ML estimates (not simulated directly).

[ML-r²SCAN+rVV10 with HSE06 band edges] Pd(110)/BiOCl monolayer junction (remark: this method failed a lab check): electron barrier = 0.0 eV
[ML-r²SCAN+rVV10 with HSE06 band edges] TiC(100)/arsenene monolayer junction (remark: this method failed a lab check): electron barrier = 0.7 eV
[ML-r²SCAN+rVV10 with HSE06 band edges] monolayer GaS on VN(100) (remark: this method failed a lab check): electron barrier = 0.4 eV
[ML-r²SCAN+rVV10 with HSE06 band edges] Mo(111)/BiOCl monolayer junction (remark: this method failed a lab check): electron barrier = -0.6 eV
[ML-r²SCAN+rVV10 with HSE06 band edges] NiSi2(111)/PdS2 monolayer junction (remark: this method failed a lab check): electron barrier = 0.7 eV
[ML-r²SCAN+rVV10 with HSE06 band edges] Cu(111)/phosphorene monolayer junction (remark: this method failed a lab check): electron barrier = 0.5 eV
[ML-r²SCAN+rVV10 with HSE06 band edges] WSi2(110)/MoS2 monolayer junction (remark: this method failed a lab check): electron barrier = 0.5 eV
[ML-r²SCAN+rVV10 with HSE06 band edges] monolayer ZrSe2 on W(111) (remark: this method failed a lab check): electron barrier = 0.3 eV
[ML-r²SCAN+rVV10 with HSE06 band edges] Hf(0001)/WSSe monolayer (S side down) junction (remark: this method failed a lab check): electron barrier = 0.8 eV
[ML-r²SCAN+rVV10 with HSE06 band edges] monolayer BiOBr on NiTe2 (remark: this method failed a lab check): electron barrier = -0.2 eV
[ML-r²SCAN+rVV10 with HSE06 band edges] monolayer PtSe2 on TaSe2 (remark: this method failed a lab check): electron barrier = 1.3 eV
[ML-r²SCAN+rVV10 with HSE06 band edges] Pt(110)/GaS monolayer junction (remark: this method failed a lab check): electron barrier = 1.0 eV
[ML-r²SCAN+rVV10 with HSE06 band edges] Pt(110)/Bi2Te3 monolayer junction (remark: this method failed a lab check): electron barrier = -0.4 eV
[ML-r²SCAN+rVV10 with HSE06 band edges] monolayer BiOBr on Pb(111) (remark: this method failed a lab check): electron barrier = -0.4 eV
[ML-r²SCAN+rVV10 with HSE06 band edges] monolayer ZrS3 on Td-WTe2 (remark: this method failed a lab check): electron barrier = 0.2 eV
[ML-r²SCAN+rVV10 with HSE06 band edges] monolayer arsenene on TiTe2 (remark: this method failed a lab check): electron barrier = 1.3 eV
[ML-r²SCAN+rVV10 with HSE06 band edges] Td-WTe2/MoS2 monolayer junction (remark: this method failed a lab check): electron barrier = 0.5 eV
[ML-r²SCAN+rVV10 with HSE06 band edges] NbC(100)/MoSi2N4 monolayer junction (remark: this method failed a lab check): electron barrier = 0.0 eV
[ML-r²SCAN+rVV10 with HSE06 band edges] CoSi2(111)/SnO monolayer junction (remark: this method failed a lab check): electron barrier = 1.6 eV
[ML-r²SCAN+rVV10 with HSE06 band edges] ZrN(100)/WS2 monolayer junction (remark: this method failed a lab check): electron barrier = 0.2 eV
[ML-r²SCAN+rVV10 with HSE06 band edges] monolayer PtS2 on ZrSiSe (remark: this method failed a lab check): electron barrier = 0.8 eV
[ML-r²SCAN+rVV10 with HSE06 band edges] In(101)/MoTe2 monolayer junction (remark: this method failed a lab check): electron barrier = 0.4 eV
[ML-r²SCAN+rVV10 with HSE06 band edges] TiN(100)/MoSSe monolayer (S side down) junction (remark: this method failed a lab check): electron barrier = 0.1 eV
[ML-r²SCAN+rVV10 with HSE06 band edges] VTe2/GaSe monolayer junction (remark: this method failed a lab check): electron barrier = 1.4 eV